# ML estimates

We ran ML-r2SCAN+U and HSE06 on CaLa$_{4}$Mo$_{2}$O$_{12}$ (C2/m, No. 12) and found that its static k value is 25.